Surrogate-model predictions

## hcp Lu(10-11) on an orthorhombic Nb2B3(010) substrate
ML-predicted r2SCAN+rVV10 results
work of separation: 4.1 J/m^2

## Immm V3B4(112) on Pmmn Cu3Al(021)
ML-predicted r2SCAN+rVV10 results
work of separation: 3.2 J/m^2

## P6222 TaGe2(10-10) on F-43m GaAs(110)
ML-predicted r2SCAN+rVV10 results
remark: this method failed a lab check: work of separation
work of separation: 1.5 J/m^2

## P63/mmc Cd(0001) on Fm-3m ScB12(110)
ML-predicted r2SCAN+rVV10 results
work of separation: 1.7 J/m^2

## Ta3N5(110) (pseudobrookite structure) with a Cr(110) overlayer
ML-predicted r2SCAN+rVV10 results
remark: this method failed its lab check
work of separation: 2.7 J/m^2

## hexagonal PtSb(10-11) on a rhombohedral KPrTe2(0001) substrate
ML-predicted r2SCAN+rVV10 results
remark: this method failed a lab check: work of separation
work of separation: 0.5 J/m^2

## cubic La(111) on a rhombohedral TiNb3O6(10-11) substrate
ML-predicted r2SCAN+rVV10 results
remark: this method failed a lab check: work of separation
work of separation: 2 J/m^2

## SrSnO3(001) (orthorhombic perovskite structure) with an Au(001) overlayer
ML-predicted r2SCAN+rVV10 results
remark: this method failed a lab check: a work of adhesion's change between two substrates
work of separation: 1.2 J/m^2

## cubic LuPd(100) on a cubic ZrRu(100) substrate
ML-predicted r2SCAN+rVV10 results
work of separation: 5.6 J/m^2

## bcc W(100) on a rhombohedral RbLuS2(10-11) substrate
ML-predicted r2SCAN+rVV10 results
remark: this method failed a lab check: work of separation
work of separation: 1.2 J/m^2

## MgTiO3(10−14) (ilmenite structure) with a Li(110) overlayer
ML-predicted r2SCAN+rVV10 results
remark: this method failed a lab check: a work of adhesion's change between two substrates
work of separation: 1.3 J/m^2

## P42/mnm TiO2(100) on P4/nmm NdOBr(001)
ML-predicted r2SCAN+rVV10 results
work of separation: 0.2 J/m^2

## hexagonal Zr5Ge3(10-10) on a cubic Laves phase PrPt2(100) substrate
ML-predicted r2SCAN+rVV10 results
work of separation: 3.5 J/m^2

## C2/m TaAs2(10-1) on I-4 BPO4(100)
ML-predicted r2SCAN+rVV10 results
remark: this method failed a lab check: work of separation
work of separation: 0.2 J/m^2

## hexagonal PtSn(10-10) on a tetragonal Cu2HgGeS4(001) substrate
ML-predicted r2SCAN+rVV10 results
remark: this method failed a lab check: work of separation
work of separation: 0.9 J/m^2

## tetragonal CoPt(001) on a tetragonal Ni3P(110) substrate
ML-predicted r2SCAN+rVV10 results
work of separation: 3.5 J/m^2